Calculated results with some random noise added

1. polar orthorhombic HfO2, N on O's site next to Y on Hf's site: approximate HSE06 (remark: N_O–Y_Hf(+4) has rearranged away from the named sites; N_O–Y_Hf(+4) may not be converged) ε(+4/+2) above the valence band maximum 1.49 eV